Estimated by a model fitted to DFT

| crystal | space group | case | method | remark | result |
|---|---|---|---|---|---|
| monoclinic HfO₂ | - | Cuᵢ–Al_Hf | estimated HSE06 | shallow levels aren't counted | (+1/+2) defect level above the top of the valence band 0.81 eV |
| Al2O3 | C2/m | N migration by the interstitial mechanism, θ-phase, charge +3 | estimated r2SCAN | - | migration barrier 1.01 eV |